Mn3Tl4Cr2WO16 (Pnma)
functional: ML-r²SCAN+U
energy by which FM order is favored over the best competing order: -6 meV per magnetic atom

NbCoNi14Cu14Br16 (P4)
functional: ML-DFT-r2SCAN
energy by which FM order is favored over the best competing order: -9 meV per magnetic atom

Mn5Ag2Bi2Te8O4 (P41)
functional: ML-r²SCAN+U
energy by which FM order is favored over the best competing order: -8 meV per magnetic atom

NiTeO4 (Imma)
functional: ML-DFT-r2SCAN
energy by which FM order is favored over the best competing order: -10 meV per magnetic atom